Surrogate-model predictions

- zincblende gallium(III) arsenide, complex formed by a vacant As site and Zr replacing Ga (Vac$_\text{As}$–Zr$_\text{Ga}$): estimated HSE06 (remark: shallow levels aren't counted) transition level above valence band (0/-1) 1.08 eV
- m-zirconium oxide, complex formed by interstitial N and La replacing Zr (N$_\text{i}$–La$_\text{Zr}$): surrogate HSE06 binding energy (positive if they attract) (La_Zr(-1) + N_i(+3) → La_Zr–N_i(+2)) 1.09 eV
- In2O3 [Ia-3], N migration by the vacancy mechanism, bixbyite, on O's site, paired with a vacancy of O, charge +3: ML-estimated r2SCAN migration barrier 1.48 eV
- monoclinic hafnium dioxide, Vac$_\text{Hf}$-mediated Cu$_\text{Hf}$ diffusion, charge state -6: ML-r2SCAN migration barrier 2.42 eV
- wurtzite AlN [P63mc], Re on Al's site next to Si on Al's site: ML-estimated HSE06 (remark: shallow levels aren't counted) transition level below conduction band (+1/0) 1.62 eV
- β-gallia [C2/m], complex formed by interstitial Be and Si replacing Ga (Be$_\text{i}$–Si$_\text{Ga}$): ML-HSE06 binding energy (positive if they attract) (between neutral defects) 0.06 eV
- ordered Hf$_{0.5}$Zr$_{0.5}$O$_{2}$ [Pc], complex formed by interstitial O and La replacing Hf (O$_\text{i}$–La$_\text{Hf}$), chemically ordered alloy: ML-estimated HSE06 binding energy (positive if they attract) (between neutral defects) 0.81 eV
- α-Al2O3 [R-3c], interstitial H next to interstitial Ni: ML-HSE06 binding energy (positive if they attract) (H_i(+1) + Ni_i(0) → H_i–Ni_i(+1)) 0.84 eV